Surrogate-model predictions

{"compound": "rhombohedral PdCoO2(01-15)/B2 HoRh(110) stack", "method": "ML-r2SCAN+rVV10", "work of separation [J/m^2]": 3.41}
{"compound": "Pm-3m ZrRu(110) on P42/mnm SnO2(100)", "method": "ML-r2SCAN+rVV10", "remark": "this method failed a lab check: work of separation", "work of separation [J/m^2]": 4.44}
{"compound": "Fd-3m ZnGa2O4(100) on Pnma SrSnO3(010)", "method": "ML-r2SCAN+rVV10", "work of separation [J/m^2]": 2.13}
{"compound": "B2 TbMg(111)/trigonal tantalum hemicarbide (0001) stack", "method": "ML-r2SCAN+rVV10", "work of separation [J/m^2]": 2.85}
{"compound": "L12 HfIr3(111)/cubic strontium titanate (100) stack", "method": "ML-r2SCAN+rVV10", "remark": "this method failed a lab check: work of separation", "work of separation [J/m^2]": 1.94}
{"compound": "hexagonal Hf5Si3(10-10)/orthorhombic Ir2Si(010) stack", "method": "ML-r2SCAN+rVV10", "work of separation [J/m^2]": 5.28}
{"compound": "cubic lead selenide (100)/monoclinic SrBi2O4(100) stack", "method": "ML-r2SCAN+rVV10", "work of separation [J/m^2]": 0.32}
{"compound": "antifluorite dirhodium phosphide (110)/L12 NbRh3(111) stack", "method": "ML-r2SCAN+rVV10", "work of separation [J/m^2]": 3.86}
{"compound": "CsCl-type TmTl(110)/trigonal Sb2Te(0001) stack", "method": "ML-r2SCAN+rVV10", "work of separation [J/m^2]": 1.35}
{"compound": "tetragonal dihafnium silicide (001)/hexagonal AuSn(10-11) stack", "method": "ML-r2SCAN+rVV10", "work of separation [J/m^2]": 3.39}
{"compound": "hexagonal tungsten carbide (10-11)/orthorhombic chromium monoboride (010) stack", "method": "ML-r2SCAN+rVV10", "work of separation [J/m^2]": 4.88}
{"compound": "P4/mmm FePt(001) on Pnma Sb2S3(100)", "method": "ML-r2SCAN+rVV10", "remark": "this method failed a lab check: work of separation", "work of separation [J/m^2]": 2.38}
{"compound": "tetragonal Ti5Se4(100)/cubic Nb3Al2C(100) stack", "method": "ML-r2SCAN+rVV10", "work of separation [J/m^2]": 1.74}
{"compound": "CrB-type nickel monoboride (010)/orthorhombic PtGeSe(010) stack", "method": "ML-r2SCAN+rVV10", "remark": "this method failed a lab check: work of separation", "work of separation [J/m^2]": 1.38}
{"compound": "Na(110) on TaB(101) (CrB structure)", "method": "ML-r2SCAN+rVV10", "remark": "this method has passed no lab check, and failed one on pairs that react", "work of separation [J/m^2]": 1.37}
{"compound": "orthorhombic V6Si5(011)/cubic Cu3Au(110) stack", "method": "ML-r2SCAN+rVV10", "work of separation [J/m^2]": 3.05}
{"compound": "β′-TaRu(101)/tetragonal pentavanadium trisilicide (100) stack", "method": "ML-r2SCAN+rVV10", "work of separation [J/m^2]": 4.68}
{"compound": "hcp osmium(10-11)/fcc nickel(100) stack", "method": "ML-r2SCAN+rVV10", "work of separation [J/m^2]": 5.22}
{"compound": "B2 VTc(100)/fcc silver(100) stack", "method": "ML-r2SCAN+rVV10", "work of separation [J/m^2]": 3.6}
{"compound": "cubic niobium carbide (100)/emplectite BiCuS2(001) stack", "method": "ML-r2SCAN+rVV10", "remark": "this method failed a lab check: work of separation", "work of separation [J/m^2]": 1.2}
{"compound": "hexagonal Ta2AlC(0001)/orthorhombic Ag3Sn(100) stack", "method": "ML-r2SCAN+rVV10", "work of separation [J/m^2]": 3.66}
{"compound": "cubic cobalt disilicide (111)/bcc vanadium(110) stack", "method": "ML-r2SCAN+rVV10", "work of separation [J/m^2]": 4.46}
{"compound": "cubic strontium oxide (100)/tetragonal copper aluminum disulfide (110) stack", "method": "ML-r2SCAN+rVV10", "work of separation [J/m^2]": 0.95}
{"compound": "cubic ZrMo2(100)/tetragonal iron palladium (001) stack", "method": "ML-r2SCAN+rVV10", "work of separation [J/m^2]": 4.86}
{"compound": "tetragonal Zr3Te(110)/rhombohedral nickel(II) sulfide (02-21) stack", "method": "ML-r2SCAN+rVV10", "work of separation [J/m^2]": 4.49}
{"compound": "Pn-3m Ag2O(100) on P213 RuSi(100)", "method": "ML-r2SCAN+rVV10", "work of separation [J/m^2]": 3.31}
{"compound": "rhombohedral KPrS2(0001)/hexagonal cadmium selenide (0001)A stack", "method": "ML-r2SCAN+rVV10", "work of separation [J/m^2]": 0.36}
{"compound": "Fm-3m Pt(111) on F-43m ZnSe(111)A", "method": "ML-r2SCAN+rVV10", "remark": "this method failed a lab check: work of separation", "work of separation [J/m^2]": 1.42}
{"compound": "trigonal palladium thiophosphate (0001)/cubic lithium telluride (111) stack", "method": "ML-r2SCAN+rVV10", "work of separation [J/m^2]": 0.13}
{"compound": "fcc copper(100)/scheelite-type SrZnF4(001) stack", "method": "ML-r2SCAN+rVV10", "remark": "this method failed a lab check: work of separation", "work of separation [J/m^2]": 0.55}
{"compound": "tetragonal AlGaAs2(001) [zincblende (100)]/cubic cadmium fluoride (110) stack", "method": "ML-r2SCAN+rVV10", "work of separation [J/m^2]": 1.23}
{"compound": "cubic LaPd3(111)/hexagonal hafnium diboride (0001) stack", "method": "ML-r2SCAN+rVV10", "work of separation [J/m^2]": 3.96}